Rough figures, taken from calculations and perturbed at random.

Within approximate DFT-r2SCAN, the free energy of segregation to grain boundaries for Ca in Al at 550 K comes to about -1.16 eV.
For Mn in Ir at 850 K, the approximate DFT-r2SCAN free energy of segregation to grain boundaries is about -0.2 eV.
Checked the approximate DFT-r2SCAN free energy of segregation to grain boundaries for the Nb impurity in Pt at T = 400 K and got about 0.0 eV.
The predicted free energy of segregation to grain boundaries for Hg in an hcp Co matrix (T = 500 K), using approximate DFT-r2SCAN, is -0.51 eV.
Turning to F in Ti at 900 K, the approximate DFT-r2SCAN free energy of segregation to grain boundaries amounts to about -0.36 eV.
Our approximate DFT-r2SCAN estimate of the free energy of segregation to grain boundaries for the C impurity in Rh at T = 550 K is -0.13 eV.
We consider Cr in Cu at 800 K, for which the approximate DFT-r2SCAN free energy of segregation to grain boundaries is -0.2 eV.
